{"formula": "film of R-3m AgScO2(11-20) on R3m InGaZnO4(11-20)", "xc": "ML-r2SCAN+rVV10", "shortest distance across [Å]": 1.97}
{"formula": "film of Fm-3m SrCl2(111) on Fm-3m NdS(100)", "xc": "ML-r2SCAN+rVV10", "shortest distance across [Å]": 2.97}